README: all listed values are machine-learned estimates of what the stated method would give and should not be cited as calculations or measurements. Some random noise has been added.

The surrogate HSE06 value of the trapping energy (energy released when the neutral cluster binds one more neutral interstitial) for interstitial W added to a single Te4V defect in silicon is about 0.30 eV.
For the pair binding energy (energy of the isolated neutral defects minus that of the neutral pair) of a complex of substitutional Ta on the Si site and interstitial Mn at nearest-neighbour separation in SiGe, ordered as zinc blende (the real alloy is random), surrogate HSE06 yields 1.50 eV.
Modelling Ge containing the Hf interstitial attached to a dopant-vacancy complex of composition SV (remark: all defects neutral) with surrogate HSE06, one finds that the incremental interstitial binding energy is 3.45 eV.
If surrogate HSE06 is used for the nearest-neighbour pair of Ru at a site normally held by Ge and Ba substituting for Ge in SiGe (F-43m), the resulting pair binding strength (energy by which the neutral pair lies below its separate neutral constituents) is 1.02 eV.
Method: surrogate HSE06; property: complex binding energy (sum of the two neutral formation energies minus that of the neutral pair); structure: the nearest-neighbour configuration of an extra Ni atom between lattice sites and one Al atom in an interstitial position in silicon; value: 0.63 eV.
Going by surrogate HSE06, the pair binding strength (energy by which the neutral pair lies below its separate neutral constituents) for the 1NN complex of a substitutional As atom with Zn at an interstitial site in silicon should be about 0.41 eV.
Surrogate HSE06 | Be on a host lattice site with the Bi_Si substitutional defect as its nearest neighbour in silicon | defect binding energy (pair and separate parts all uncharged, positive means bound) | about 1.7 eV
For the interstitial trapping energy for the dopant-decorated vacancy Ga4V in Si (Fd-3m) after capturing Ru at an interstitial site (remark: all defects neutral), the surrogate HSE06 value is about 2.2 eV.
Q: What is the surrogate HSE06 sequential binding energy (energy with which the preformed neutral cluster holds one further neutral interstitial) for a single Mn interstitial held at a vacant site bordered by four B in substitutional positions in silicon? A: about 2.75 eV.
For a system consisting of substitutional In on the Si site directly beside a substitutional Ga atom in Si (Fd-3m), the surrogate HSE06 binding energy (drop in energy from two distant neutral defects to one neutral pair) is about 0.49 eV.
The surrogate HSE06 result for the total cluster binding energy of the vacancy-centred GaB3V cluster in germanium (remark: all defects neutral) is about 0.8 eV.
The predicted sequential binding energy (energy with which the preformed neutral cluster holds one further neutral interstitial) for the defect in Ge made by adding Mn at an interstitial site to a vacancy decorated with four B on adjacent substitutional sites, using surrogate HSE06, is about 3.54 eV.
